crystal & method & remark & predicted optical band gap (Tauc) [eV] \\
\hline
amorphous Al62La38 oxynitride with 47% N & ML-r2SCAN with HSE06's shift & a learned potential made the glass; this method failed a lab check & 3.68 \\
amorphous Ge$_{60}$Nb$_{11}$Sb$_{29}$ & ML-r2SCAN with HSE06's shift & a learned potential made the glass; this method failed a lab check & 0.54 \\
amorphous Se$_{24}$Sn$_{40}$Te$_{36}$ & ML-r2SCAN with HSE06's shift & a learned potential made the glass; this method failed a lab check & 0.55 \\
amorphous Si69Ti25K6 oxide & ML-r2SCAN with HSE06's shift & a learned potential made the glass; this method failed a lab check & 4.82 \\
amorphous Sb67Ge13Se20 & ML-r2SCAN with HSE06's shift & a learned potential made the glass; this method failed a lab check & 0.27 \\
amorphous Mg$_{0.76}$Ga$_{0.24}$O$_x$N$_y$ (N/(N+O) = 0.05) & ML-r2SCAN with HSE06's shift & a learned potential made the glass; this method failed a lab check & 3.52 \\
amorphous Ag$_{17}$S$_{62}$Si$_9$Zn$_{12}$ & ML-r2SCAN with HSE06's shift & a learned potential made the glass; this method failed a lab check & 2.02 \\
amorphous Ba66Lu22Ti12 oxide & ML-r2SCAN with HSE06's shift & a learned potential made the glass; this method failed a lab check & 4.14 \\
amorphous Al$_{0.96}$B$_{0.04}$O$_x$N$_y$ (N/(N+O) = 0.22) & ML-r2SCAN with HSE06's shift & a learned potential made the glass; this method failed a lab check & 4.83 \\
amorphous P$_6$Sb$_{27}$Te$_{67}$ & ML-r2SCAN with HSE06's shift & a learned potential made the glass; this method failed a lab check & 0.56 \\
amorphous Hf$_{0.56}$Zr$_{0.29}$Lu$_{0.1}$Si$_{0.05}$O$_x$N$_y$ (N/(N+O) = 0.29) & ML-r2SCAN with HSE06's shift & a learned potential made the glass; this method failed a lab check & 3.61 \\
amorphous Ba$_{0.5}$Si$_{0.5}$O$_x$N$_y$ (N/(N+O) = 0.5) & ML-r2SCAN with HSE06's shift & a learned potential made the glass; this method failed a lab check & 3.44 \\
amorphous La56Ta34Mg6Hf4 oxide & ML-r2SCAN with HSE06's shift & a learned potential made the glass; this method failed a lab check & 5.16 \\
amorphous As$_{23}$Se$_{43}$Ti$_{34}$ & ML-r2SCAN with HSE06's shift & a learned potential made the glass; this method failed a lab check & 1.76 \\
amorphous Ge$_9$S$_{13}$Te$_{78}$ & ML-r2SCAN with HSE06's shift & a learned potential made the glass; this method failed a lab check & 0.59 \\
amorphous Ga$_{14}$Ge$_{36}$Se$_{50}$ & ML-r2SCAN with HSE06's shift & a learned potential made the glass; this method failed a lab check & 1.08 \\
amorphous As16Te62Se22 & ML-r2SCAN with HSE06's shift & a learned potential made the glass; this method failed a lab check & 0.66 \\
amorphous B$_{0.59}$La$_{0.41}$O$_{1.5}$ & ML-r2SCAN with HSE06's shift & a learned potential made the glass; this method failed a lab check & 6.32 \\
amorphous In16Se46Te38 & ML-r2SCAN with HSE06's shift & a learned potential made the glass; this method failed a lab check & 0.78 \\
amorphous SiO$_2$-La$_2$O$_3$-ZrO$_2$ (25.8 mol% La$_2$O$_3$ and 17.6 mol% ZrO$_2$, balance SiO$_2$) & ML-r2SCAN with HSE06's shift & a learned potential made the glass; this method failed a lab check & 5.85 \\
amorphous Ge$_4$Sb$_{12}$Te$_{84}$ & ML-r2SCAN with HSE06's shift & a learned potential made the glass; this method failed a lab check & 0.48 \\
amorphous Ga$_{19}$Ge$_6$Sb$_{12}$Se$_{63}$ & ML-r2SCAN with HSE06's shift & a learned potential made the glass; this method failed a lab check & 1.61 \\
amorphous Sb60Zn28Y12 oxide & ML-r2SCAN with HSE06's shift & a learned potential made the glass; this method failed a lab check & 2.89 \\
amorphous Hf54Nb27Ti11Y8 oxide & ML-r2SCAN with HSE06's shift & a learned potential made the glass; this method failed a lab check & 4.30 \\